Surrogate-model predictions

1. SnS2(0001) [P-3m1]/GaN(0001)B [P63mc] stack: ML-predicted r²SCAN+rVV10 interfacial work of separation 0.64 J/m2
2. NbC(100) [Fm-3m]/RbLuSe2(11-20) [R-3m] stack: ML-predicted r²SCAN+rVV10 (remark: this method failed a lab check: work of separation) interfacial work of separation 0.62 J/m2
3. Cu3Sn(001) [Pmmn]/CaZrO3(010) [Pnma] stack: ML-predicted r²SCAN+rVV10 (remark: this method failed a lab check: work of separation) interfacial work of separation 0.83 J/m2
4. P4/nmm HfSiS(001) on P4/mmm TiAl(101): ML-predicted r²SCAN+rVV10 interfacial work of separation 1.67 J/m2
5. B13C2(01-12) [R-3m]/TiSb2(101) [I4/mcm] stack: ML-predicted r²SCAN+rVV10 interfacial work of separation 2.53 J/m2
6. ZrRu(110) [Pm-3m]/Rb2Se(110) [Fm-3m] stack: ML-predicted r²SCAN+rVV10 (remark: this method failed a lab check: work of separation) interfacial work of separation 0.99 J/m2
7. CuI(110) [F-43m]/CdSe(11-20) [P63mc] stack: ML-predicted r²SCAN+rVV10 interfacial work of separation 0.24 J/m2
8. Ni(111) on Si-ended Mo5Si3(110) (W5Si3 structure): ML-predicted r²SCAN+rVV10 (remark: this method has passed no lab check, and failed one on pairs that react) interfacial work of separation 4.47 J/m2
9. P-3m1 Nd2O2Se(01-11) on Fm-3m NaCl(100): ML-predicted r²SCAN+rVV10 interfacial work of separation 0.62 J/m2
10. CaWO4(001) [I41/a]/WO3(001) [P4/nmm] stack: ML-predicted r²SCAN+rVV10 interfacial work of separation 0.56 J/m2
11. Au(111)/B-terminated MgB2(10−14) (aluminium diboride type): ML-predicted r²SCAN+rVV10 (remark: this method has passed no lab check, and failed one on pairs that react) interfacial work of separation 2.25 J/m2
12. Cmcm ZrSi(010) on R3m MoS2(0001): ML-predicted r²SCAN+rVV10 (remark: this method failed a lab check: work of separation) interfacial work of separation 0.41 J/m2
13. Pb(111)/La2SiO5(−101) (X1 oxyorthosilicate type): ML-predicted r²SCAN+rVV10 (remark: this method failed a lab check: a work of adhesion's change between two substrates) interfacial work of separation 0.48 J/m2
14. Cr(110)/Mo5Si3(101) (W5Si3 type): ML-predicted r²SCAN+rVV10 (remark: this method has passed no lab check, and failed one on pairs that react) interfacial work of separation 4.08 J/m2
15. NbIr3(110) [Pm-3m]/CuAlSe2(110) [I-42d] stack: ML-predicted r²SCAN+rVV10 (remark: this method failed a lab check: work of separation) interfacial work of separation 2.74 J/m2
16. YIr2(111) [Fd-3m]/FeB(001) [Pnma] stack: ML-predicted r²SCAN+rVV10 interfacial work of separation 3.64 J/m2
17. LaPt2(110) [Fd-3m]/Mo2B(211) [I4/mcm] stack: ML-predicted r²SCAN+rVV10 interfacial work of separation 3.43 J/m2
18. Cmcm TaB(010) on P-3m1 Co2AlSi2(0001): ML-predicted r²SCAN+rVV10 interfacial work of separation 4.81 J/m2
19. TaNi3(100) [Pmmn]/RuP2(001) [Pnnm] stack: ML-predicted r²SCAN+rVV10 (remark: this method failed a lab check: work of separation) interfacial work of separation 3.79 J/m2
20. TiSi2(001) [Cmcm]/K2PtS2(011) [Immm] stack: ML-predicted r²SCAN+rVV10 (remark: this method failed a lab check: work of separation) interfacial work of separation 0.49 J/m2
21. P6/mmm YB2(10-11) on P42/nmc HfO2(001): ML-predicted r²SCAN+rVV10 (remark: this method failed a lab check: work of separation) interfacial work of separation 1.9 J/m2
22. LaPt2(110) [Fd-3m]/TaB(010) [Cmcm] stack: ML-predicted r²SCAN+rVV10 interfacial work of separation 4.17 J/m2
23. Rh(100) [Fm-3m]/HfSi(110) [Pnma] stack: ML-predicted r²SCAN+rVV10 interfacial work of separation 5.07 J/m2
24. TaC(100) [Fm-3m]/NdBO3(101) [Pnma] stack: ML-predicted r²SCAN+rVV10 (remark: this method failed a lab check: work of separation) interfacial work of separation 0.74 J/m2